formula & space group & system & method & VBM depth below vacuum [eV] \\
\hline
Ba2O8Ti3 & C2/m, #12 & (101)-oriented surface, from the bulk band edges & ML-HSE06 & 6.5 \\
ClGaMgS2 & P-3m1, #164 & (0001)-oriented surface, from the bulk band edges & ML-r2SCAN+rVV10 & 6.6 \\
CoF2·2H2O & P-1, #2 & (010)-oriented surface, from the bulk band edges & ML-r2SCAN+U & 6.0 \\
Ag2As4Mg2Sr3 & P-3m1, #164 & (10-12)-oriented surface, from the bulk band edges & ML-HSE06 & 3.4 \\